Q: What does ML-r2SCAN+rVV10 with HSE06 band edges give for the point defect V<sub>In</sub> in rhombohedral In<sub>2</sub>S<sub>3</sub> (R-3c, #167) (in the growth regime where the defect forms most readily) (remark: further charges may be stable)?
A: The formation energy with Fermi level in mid gap is 1.9 eV.

Task: estimate the ML model of a dielectric-dependent hybrid+SOC result for AgNbO3/AgTa0.75Nb0.25O3 on NdScO3(001) (remark: this method failed a lab check).
Answer: hole barrier from the first layer into the second 0.2 eV

Q: What does ML-r²SCAN give for monoclinic LaCsP<sub>4</sub>O<sub>12</sub> (P2<sub>1</sub>, #4)?
A: The electronic permittivity by r2SCAN is 2.6.

Task: estimate the ML-r2SCAN+rVV10 result for orthorhombic Ge<sub>4</sub>N<sub>3</sub>F (Cmmm, #65).
Answer: predicted band gap 0.0 eV

Task: estimate the ML-r²SCAN result for amorphous Mg73As19Al8 oxide (remark: a learned potential made the glass).
Answer: formation energy -2.7 eV/atom

Q: What does ML-r²SCAN give for S-doped Pd at 850 K?
A: The free energy of segregation to grain boundaries is -1.0 eV.

Task: estimate the ML-r²SCAN result for the point defect V<sub>La</sub> (q = 0) in orthorhombic AlLa<sub>6</sub>O<sub>6</sub>N<sub>3</sub> (Cmcm, #63) (La-rich conditions).
Answer: formation energy 7.7 eV

Q: What does ML-r²SCAN give for hexagonal ScLaO<sub>3</sub> (P6<sub>3</sub>/mmc, #194)?
A: The formation energy is -3.7 eV per atom.

Task: estimate the ML-r2SCAN and HSE06 result for cubic Al<sub>5</sub>Tl<sub>3</sub>O<sub>12</sub> (Ia-3d, #230).
Answer: static dielectric constant 14

Task: estimate the ML-r2SCANh result for rhombohedral TaNa<sub>7</sub>O<sub>6</sub> (R3, #146).
Answer: formation energy -2.0 eV per atom

Q: What does ML-r2SCAN+rVV10 with HSE06 band edges give for ZnTe (110) on tetragonal SrZrN<sub>2</sub> (001)?
A: The valence offset (film less substrate) is -0.5 eV.

Task: estimate the ML-GW (G0W0@r2SCAN) result for monoclinic InLu<sub>2</sub>O<sub>3</sub>Br<sub>3</sub> (P2<sub>1</sub>/m, #11).
Answer: predicted band gap 4.9 eV

Q: What does ML-r2SCAN+rVV10 give for orthorhombic InZn<sub>2</sub>AsTe<sub>2</sub> (Pmn2<sub>1</sub>, #31)?
A: The bulk modulus is 54 GPa.

Q: What does ML-r2SCAN+rVV10 give for amorphous antimony-tellurium-selenium (49 at.% Sb, 43 at.% Te and 8 at.% Se) (remark: a learned potential made the glass)?
A: The density is 5.9 g/cm³.

Task: estimate the ML-r2SCAN+rVV10 result for 2L-CdAsSe<sub>3</sub> (remark: this method failed a lab check).
Answer: work of separation 0.27 J/m²

Q: What does ML-r²SCAN give for a SrSi contact on InAlAs<sub>2</sub> (001)?
A: The interface energy is -0.6 J/m².